Crystal  Functional  Remark  Result
I-4 ZnAl2Te4(100) on F-43m CuBr(110)  ML-r2SCAN+rVV10 with HSE06 band edges  -  VBO (ZnAl2Te4 relative to CuBr) -0.64 eV
rhombohedral copper indium oxide (01-12) with a rhombohedral KTbS2(10-11) overlayer, lattice match 2  ML-r2SCAN+rVV10 with HSE06 band edges  4f levels left out  VBO (KTbS2 relative to CuInO2) -0.31 eV
rhombohedral barium hexafluorotitanate (01-12) with an orthorhombic InGaN2(110) [wurtzite (10-10)] overlayer  ML-r2SCAN+rVV10 with HSE06 band edges  -  VBO (InGaN2 relative to BaTiF6) 4.79 eV
cubic germanium(111) with a rhombohedral Ga7Te10(01-12) overlayer, lattice match 3  ML-r2SCAN+rVV10 with HSE06 band edges  -  VBO (Ga7Te10 relative to Ge) -0.77 eV
tetragonal bismuth oxyfluoride (001) with an orthorhombic Ba5Sb4(100) overlayer  ML-r2SCAN+rVV10 with HSE06 band edges  -  VBO (Ba5Sb4 relative to BiOF) 3.56 eV
orthorhombic Y3GaO6(110) with a cubic cadmium selenide (100) overlayer  ML-r2SCAN+rVV10 with HSE06 band edges  -  VBO (CdSe relative to Y3GaO6) 1.70 eV
trigonal silica(10-11) with an orthorhombic calcium titanate (100) overlayer, lattice match 3  ML-r2SCAN+rVV10 with HSE06 band edges  -  VBO (CaTiO3 relative to SiO2) 1.25 eV
rutile cobalt(II) fluoride (110) with a rhombohedral lanthanum aluminate (11-20) overlayer  ML-r2SCAN+rVV10 with HSE06 band edges  -  VBO (LaAlO3 relative to CoF2) -0.37 eV
perovskite lanthanum rhodate (100) with an orthorhombic zirconium(IV) nitride (100) overlayer  ML-r2SCAN+rVV10 with HSE06 band edges  -  VBO (Zr3N4 relative to LaRhO3) 0.32 eV
orthorhombic lead zirconate (100) with an orthorhombic zinc monoantimonide (010) overlayer  ML-r2SCAN+rVV10 with HSE06 band edges  -  VBO (ZnSb relative to PbZrO3) 1.57 eV
cubic magnesium stannide (110) with a cubic carbon(100) overlayer, lattice match 2  ML-r2SCAN+rVV10 with HSE06 band edges  -  VBO (C relative to Mg2Sn) -1.07 eV
hexagonal molybdenum ditelluride (0001) with a cubic boron arsenide (100) overlayer  ML-r2SCAN+rVV10 with HSE06 band edges  -  VBO (BAs relative to MoTe2) 0.29 eV